These calculated values have been blurred a little, so none is exact

Compound	Case	Method	Remark	Result
β-Si3N4	P on Si's site next to Ti on Si's site	approximate HSE06	some electrons of P_Si–Ti_Si(-5) may be the host's own; P_Si–Ti_Si(-5) may not be converged; some electrons of P_Si(-3) may be the host's own	binding energy (positive if they attract) (P_Si(-3) + Ti_Si(-2) → P_Si–Ti_Si(-5)) -1.29 eV
zinc-blende GaP	-2 state of substitutional Ge on the Ga sublattice diffusing with a Ga vacancy	approximate HSE06	-	energy barrier for diffusion (excluding formation) (in all three dimensions) 2.17 eV